{"formula": "CdTe", "sg": "P6₃mc", "case": "samarium on the cadmium site, at the defect's most favorable μ limit", "xc": "ML-r²SCAN+rVV10 with HSE06 band edges", "remark": "further charges may be stable", "formation energy with Fermi level at valence band top (charge +1) [eV]": 0.17}
{"formula": "TiSRhSn", "sg": "F4̄3m", "xc": "ML-DFT (r2SCAN)", "daylight through a 10 nm film [%]": 24.2}